| Formula | Symmetry | Case | Method | Solution energy relative to the elemental solute [eV] |
|---|---|---|---|---|
| Mn | P4_132 | dilute Sn impurity | ML-r²SCAN | -0.06 |